Properties predicted by machine learning for known or invented materials (not simulated directly).

the PbGeO3–CaZrO3 heterointerface, (001) orientation, at the in-plane lattice constant of AgTaO3 was studied in an ML model of a dielectric-dependent hybrid+SOC (remark: this method failed a lab check), where its conduction band offset (CaZrO3 relative to PbGeO3) equals 3.95 eV.

the La0.5Bi0.5Ga0.75Sc0.25O3–CaSnO3 heterointerface, (001) orientation, at the in-plane lattice constant of NaNbO3 was studied in an ML model of a dielectric-dependent hybrid+SOC (remark: this method failed a lab check), where its conduction band offset (CaSnO3 relative to La0.5Bi0.5Ga0.75Sc0.25O3) equals -0.30 eV.

the CaSnO3–Ca0.5Pb0.5Hf0.75Ti0.25O3 heterointerface, (001) orientation, at the in-plane lattice constant of PbHfO3 was studied in an ML model of a dielectric-dependent hybrid+SOC (remark: this method failed a lab check), where its conduction band offset (Ca0.5Pb0.5Hf0.75Ti0.25O3 relative to CaSnO3) equals 0.64 eV.

the β-Al1.25In0.5Ga0.25O3–β-Ga1.5Al0.5O3 heterointerface, (010) orientation, at the in-plane lattice constant of β-AlGaO3 was studied in an ML model of a dielectric-dependent hybrid+SOC (remark: this method failed a lab check), where its conduction band offset (β-Al0.5Ga1.5O3 relative to β-Al1.25In0.5Ga0.25O3) equals 0.20 eV.

the PbHfO3–Pb0.5Sr0.5TiO3 heterointerface, (001) orientation, at the in-plane lattice constant of PbZr0.75Sn0.25O3 was studied in an ML model of a dielectric-dependent hybrid+SOC (remark: this method failed a lab check), where its conduction band offset (Sr0.5Pb0.5TiO3 relative to PbHfO3) equals -0.79 eV.

Within an ML model of a dielectric-dependent hybrid+SOC, the LaScO3–SrSn0.75Zr0.25O3 heterointerface, (001) orientation, at the in-plane lattice constant of LaInO3 (remark: this method failed a lab check) is found to have a conduction band offset (SrZr0.25Sn0.75O3 relative to LaScO3) of -1.51 eV.

the Bi0.5La0.5ScO3–BaGe0.75Ti0.25O3 heterointerface, (001) orientation, at the in-plane lattice constant of BaTiO3 was studied in an ML model of a dielectric-dependent hybrid+SOC (remark: this method failed a lab check), where its conduction band offset (BaTi0.25Ge0.75O3 relative to La0.5Bi0.5ScO3) equals -1.69 eV.

the NaNb0.5Ta0.5O3–YGaO3 heterointerface, (001) orientation, at the in-plane lattice constant of GdScO3 was studied in an ML model of a dielectric-dependent hybrid+SOC (remark: this method failed a lab check), where its conduction band offset (YGaO3 relative to NaTa0.5Nb0.5O3) equals 2.03 eV.

the AgNbO3–Pb0.5Ba0.5TiO3 heterointerface, (001) orientation, at the in-plane lattice constant of SrTiO3 was studied in an ML model of a dielectric-dependent hybrid+SOC (remark: this method failed a lab check), where its conduction band offset (Ba0.5Pb0.5TiO3 relative to AgNbO3) equals 0.42 eV.

AgNbO3/SrZr0.25Sn0.75O3 on LaIn0.25Y0.75O3(001) was studied in an ML model of a dielectric-dependent hybrid+SOC (remark: this method failed a lab check), where its conduction band offset (SrZr0.25Sn0.75O3 relative to AgNbO3) equals 1.62 eV.

the Y0.5La0.5ScO3–BiYO3 heterointerface, (001) orientation, at the in-plane lattice constant of Ba0.5Sr0.5TiO3 was studied in an ML model of a dielectric-dependent hybrid+SOC (remark: this method failed a lab check), where its conduction band offset (BiYO3 relative to La0.5Y0.5ScO3) equals -1.65 eV.

Within an ML model of a dielectric-dependent hybrid+SOC, the Sr0.5Ba0.5HfO3–CaSnO3 heterointerface, (001) orientation, at the in-plane lattice constant of KNbO3 (remark: this method failed a lab check) is found to have a conduction band offset (CaSnO3 relative to Ba0.5Sr0.5HfO3) of -1.46 eV.

Within an ML model of a dielectric-dependent hybrid+SOC, β-Al1.5In0.5O3/β-Al0.5In0.5GaO3 on β-Ga2O3(−201) (remark: this method failed a lab check) is found to have a conduction band offset (β-Al0.5In0.5GaO3 relative to β-Al1.5In0.5O3) of -0.89 eV.

K0.5Ag0.5Ta0.75Nb0.25O3/BiSc0.25In0.75O3 on Ba0.5Pb0.5Sn0.5Ti0.5O3(001) was studied in an ML model of a dielectric-dependent hybrid+SOC (remark: this method failed a lab check), where its conduction band offset (BiSc0.25In0.75O3 relative to K0.5Ag0.5Ta0.75Nb0.25O3) equals 0.96 eV.

Within an ML model of a dielectric-dependent hybrid+SOC, Sr0.5Ca0.5SnO3/KTaO3 on LaAl0.75Ga0.25O3(001) (remark: this method failed a lab check) is found to have a conduction band offset (KTaO3 relative to Sr0.5Ca0.5SnO3) of -0.92 eV.

Within an ML model of a dielectric-dependent hybrid+SOC, the YLu0.75Ga0.25O3–CaSnO3 heterointerface, (001) orientation, at the in-plane lattice constant of PrScO3 (remark: this method failed a lab check) is found to have a conduction band offset (CaSnO3 relative to YGa0.25Lu0.75O3) of -2.46 eV.

Within an ML model of a dielectric-dependent hybrid+SOC, the Sr0.5Ba0.5TiO3–SrTiO3 heterointerface, (001) orientation, at the in-plane lattice constant of PbSnO3 (remark: this method failed a lab check) is found to have a conduction band offset (SrTiO3 relative to Ba0.5Sr0.5TiO3) of 0.10 eV.

Within an ML model of a dielectric-dependent hybrid+SOC, the β-In0.25Al0.75GaO3–β-Al1.25In0.5Ga0.25O3 heterointerface, (010) orientation, at the in-plane lattice constant of β-Ga2O3 (remark: this method failed a lab check) is found to have a conduction band offset (β-Al1.25In0.5Ga0.25O3 relative to β-Al0.75In0.25GaO3) of -0.12 eV.

SrSnO3/NaSbO3 on SrTiO3(001) was studied in an ML model of a dielectric-dependent hybrid+SOC (remark: this method failed a lab check), where its conduction band offset (NaSbO3 relative to SrSnO3) equals -1.59 eV.

Within an ML model of a dielectric-dependent hybrid+SOC, PbZrO3/NaTaO3 on LaGaO3(001) (remark: this method failed a lab check) is found to have a conduction band offset (NaTaO3 relative to PbZrO3) of -0.06 eV.

Within an ML model of a dielectric-dependent hybrid+SOC, the AgSbO3–CaHfO3 heterointerface, (001) orientation, at the in-plane lattice constant of SrHfO3 (remark: this method failed a lab check) is found to have a conduction band offset (CaHfO3 relative to AgSbO3) of 3.95 eV.

Within an ML model of a dielectric-dependent hybrid+SOC, the Sr0.5Ba0.5HfO3–SrSnO3 heterointerface, (001) orientation, at the in-plane lattice constant of CaZrO3 (remark: this method failed a lab check) is found to have a conduction band offset (SrSnO3 relative to Ba0.5Sr0.5HfO3) of -1.83 eV.

Within an ML model of a dielectric-dependent hybrid+SOC, the BaTi0.25Hf0.75O3–Sr0.5Ba0.5ZrO3 heterointerface, (001) orientation, at the in-plane lattice constant of BaTiO3 (remark: this method failed a lab check) is found to have a conduction band offset (Ba0.5Sr0.5ZrO3 relative to BaHf0.75Ti0.25O3) of 0.84 eV.

Within an ML model of a dielectric-dependent hybrid+SOC, β-In0.5Ga1.5O3/β-Al0.5In0.5GaO3 on β-Al0.5In0.25Ga1.25O3(−201) (remark: this method failed a lab check) is found to have a conduction band offset (β-Al0.5In0.5GaO3 relative to β-In0.5Ga1.5O3) of 0.27 eV.

Within an ML model of a dielectric-dependent hybrid+SOC, β-Al1.25Ga0.75O3/β-Al0.5In0.5GaO3 on β-Al1.5Ga0.5O3(−201) (remark: this method failed a lab check) is found to have a conduction band offset (β-Al0.5In0.5GaO3 relative to β-Al1.25Ga0.75O3) of -1.18 eV.

the Bi0.5Y0.5ScO3–YInO3 heterointerface, (001) orientation, at the in-plane lattice constant of K0.5Ag0.5TaO3 was studied in an ML model of a dielectric-dependent hybrid+SOC (remark: this method failed a lab check), where its conduction band offset (YInO3 relative to Y0.5Bi0.5ScO3) equals -0.09 eV.

the β-Ga1.25Al0.75O3–β-Al0.75In0.5Ga0.75O3 heterointerface, (001) orientation, at the in-plane lattice constant of β-Al0.5Ga1.5O3 was studied in an ML model of a dielectric-dependent hybrid+SOC (remark: this method failed a lab check), where its conduction band offset (β-Al0.75In0.5Ga0.75O3 relative to β-Al0.75Ga1.25O3) equals -0.65 eV.

the SrTi0.75Hf0.25O3–SrTi0.25Zr0.75O3 heterointerface, (001) orientation, at the in-plane lattice constant of PbHfO3 was studied in an ML model of a dielectric-dependent hybrid+SOC (remark: this method failed a lab check), where its conduction band offset (SrZr0.75Ti0.25O3 relative to SrHf0.25Ti0.75O3) equals 0.68 eV.

Within an ML model of a dielectric-dependent hybrid+SOC, the SrSnO3–KNb0.5Ta0.5O3 heterointerface, (001) orientation, at the in-plane lattice constant of SrTiO3 (remark: this method failed a lab check) is found to have a conduction band offset (KTa0.5Nb0.5O3 relative to SrSnO3) of -0.88 eV.

the LaIn0.75Ga0.25O3–KNbO3 heterointerface, (001) orientation, at the in-plane lattice constant of LaAlO3 was studied in an ML model of a dielectric-dependent hybrid+SOC (remark: this method failed a lab check), where its conduction band offset (KNbO3 relative to LaGa0.25In0.75O3) equals -2.43 eV.

the PbTi0.5Sn0.5O3–Sr0.5Ba0.5TiO3 heterointerface, (001) orientation, at the in-plane lattice constant of KNbO3 was studied in an ML model of a dielectric-dependent hybrid+SOC (remark: this method failed a lab check), where its conduction band offset (Ba0.5Sr0.5TiO3 relative to PbSn0.5Ti0.5O3) equals -0.45 eV.

Within an ML model of a dielectric-dependent hybrid+SOC, La0.5Y0.5InO3/PbZr0.25Sn0.75O3 on PbHfO3(001) (remark: this method failed a lab check) is found to have a conduction band offset (PbZr0.25Sn0.75O3 relative to La0.5Y0.5InO3) of -0.69 eV.